Ni3CaV2O9 (P-3m1)
functional: ML-r²SCAN shifted to the HSE06 gap
direct absorption at 589 nm: 0.0 per μm

Sr3MoN4 (Pmn21)
functional: ML-DFT (r2SCAN)
electron polaron binding: 115 meV

Sr6Sb3P2Te (R-3)
functional: ML-r²SCAN+rVV10
elastic constant (C12): 25 GPa

C8H12Y2O6 (P21/c)
functional: ML-r²SCAN+rVV10
electron density of states mass: 5.8 m_e